Values estimated by a neural network

Calculations on BiGeSbO6 (space group P312, trigonal) with ML-r²SCAN shifted to the HSE06 gap yield an absorption coefficient at 589 nm from direct transitions of 0.0 per μm.

With ML-r²SCAN+rVV10, we obtain for MgCd2BeTe4 (space group I-4, tetragonal) (at a temperature of 300 K) a heat-capacity-weighted anharmonic linewidth-to-frequency ratio in percent of 1.12.

With ML-DFT (r2SCAN), we obtain for BaSr2S4 (space group I41/a) (at 300 K) a κph with boundary scattering for 100 nm grains of 1.45 W/(m·K).

With ML-DFT (r2SCAN), we obtain for Ru2RhS5 (space group R3, rhombohedral) a d ln M/d ln V of 4.07.

With ML-r²SCAN+rVV10 and r²SCAN, we obtain for Ag2InGaS2Se2 (space group C2, monoclinic) a largest effective e31 of a substrate-clamped film of 0.47 C/m².

With ML-DFT (r2SCAN), we obtain for SmBiGe (space group P6_3mc, hexagonal) a vl of 3.53 km s⁻¹.

With ML-r²SCAN+U, we obtain for MgTiW(PO4)3 (space group Cc, monoclinic) a B/G ratio of 2.97.

Calculations on Au2PdCo (space group Fmmm, orthorhombic) with ML-DFT (r2SCAN) yield a single-crystal elastic constant C66 of 52.3 GPa.

With ML-DFT (r2SCAN), we obtain for ZrTaGaP (space group P1, triclinic) an interband imaginary permittivity ε″ at 5 eV of 11.4.

Calculations on Co5Zn (space group P-62m, hexagonal) with ML-DFT (r2SCAN) yield a spin polarisation of the current of 75 %.

With ML-DFT (r2SCAN), we obtain for Pd4SnBi5 (space group C2/m, monoclinic) an interband imaginary permittivity ε″ at 1.25 eV of 40.6.

Calculations on CaP2O6 (space group P212121) (at 300 K) with ML-DFT (r2SCAN) yield a median mean free path of heat carriers of 4.4 nm.